Learned estimates of DFT results for possibly hypothetical materials (not first-principles results)

formula & theory & remark & energy of formation ΔE$_f$ [eV atom⁻¹] \\
\hline
a-C$_{66}$H$_{12}$Si$_{22}$ (2.221 g/cm3) & ML-r²SCAN+rVV10 & a learned potential made the glass & 0.42 \\
amorphous Al47Mg25Ca17Si11 oxynitride with 15% N & ML-r²SCAN+rVV10 & a learned potential made the glass & -2.85 \\
a-Bi$_2$O$_3$–Nb$_2$O$_5$ (52 mol% Bi$_2$O$_3$, 48 mol% Nb$_2$O$_5$) & ML-r²SCAN+rVV10 & a learned potential made the glass & -2.22 \\
amorphous Hf74B12Al14 & ML-r2SCAN & a learned potential made the glass & -0.11 \\
a-HfO$_2$–Al$_2$O$_3$–ZrO$_2$ (47.6 mol% HfO$_2$, 22 mol% Al$_2$O$_3$, 30.5 mol% ZrO$_2$) & ML-r²SCAN+rVV10 & a learned potential made the glass & -3.55 \\
amorphous Ni92P6Mo2 & ML-r2SCAN & a learned potential made the glass & 0.04 \\
a-Se$_{46}$As$_{29}$S$_{25}$ & ML-r²SCAN+rVV10 & a learned potential made the glass & -0.01 \\
amorphous Ge24Se45Ta31 & ML-r²SCAN+rVV10 & a learned potential made the glass & -0.50 \\
amorphous Co76Zr11Fe9Ni4 & ML-r2SCAN & a learned potential made the glass & 0.01 \\
a-HfO$_2$-TiO$_2$ (molar ratio 66:34) & ML-r²SCAN+rVV10 & a learned potential made the glass & -3.60 \\
amorphous B57Si16Hf14Bi13 oxide & ML-r²SCAN+rVV10 & a learned potential made the glass & -2.63 \\
a-Ta$_2$O$_5$–SrO (50.4 mol% Ta$_2$O$_5$, 49.6 mol% SrO) & ML-r²SCAN+rVV10 & a learned potential made the glass & -3.18 \\
a-Al$_2$O$_3$–La$_2$O$_3$–TiO$_2$ (62 mol% Al$_2$O$_3$, 23.1 mol% La$_2$O$_3$, 14.8 mol% TiO$_2$) & ML-r²SCAN+rVV10 & a learned potential made the glass & -3.39 \\
amorphous Zn60Sn38Hf2 oxide & ML-r²SCAN+rVV10 & a learned potential made the glass & -1.71 \\
a-In$_2$O$_3$–Ga$_2$O$_3$–SnO$_2$–ZrO$_2$ (27.5 mol% In$_2$O$_3$, 25.2 mol% Ga$_2$O$_3$, 36.6 mol% SnO$_2$, 10.7 mol% ZrO$_2$) & ML-r²SCAN+rVV10 & a learned potential made the glass & -1.98 \\
amorphous B80Zr12Si8 oxide & ML-r²SCAN+rVV10 & a learned potential made the glass & -2.72 \\
a-ZrO$_2$–Bi$_2$O$_3$–TiO$_2$ (51.5 mol% ZrO$_2$, 19.8 mol% Bi$_2$O$_3$, 28.7 mol% TiO$_2$) & ML-r²SCAN+rVV10 & a learned potential made the glass & -2.89 \\
amorphous Si59Y41 oxynitride with 40% N & ML-r²SCAN+rVV10 & a learned potential made the glass & -2.56 \\
a-As$_{59}$Se$_{32}$Te$_9$ & ML-r²SCAN+rVV10 & a learned potential made the glass & 0.05 \\
amorphous B67Ga33 oxide & ML-r²SCAN+rVV10 & a learned potential made the glass & -2.31 \\
amorphous N81Mg19 oxynitride with 13% N & ML-r²SCAN+rVV10 & a learned potential made the glass & -1.31 \\
a-Ta$_2$O$_5$–TiO$_2$–Nb$_2$O$_5$ (45.5 mol% Ta$_2$O$_5$, 48.5 mol% TiO$_2$, 6.1 mol% Nb$_2$O$_5$) & ML-r²SCAN+rVV10 & a learned potential made the glass & -3.09 \\
a-Al$_{0.48}$Hf$_{0.27}$Y$_{0.25}$O$_{1.45}$N$_{0.13}$ & ML-r²SCAN+rVV10 & a learned potential made the glass & -3.36 \\
a-Ge$_{51}$S$_{26}$P$_{16}$Sb$_7$ & ML-r²SCAN+rVV10 & a learned potential made the glass & 0.00 \\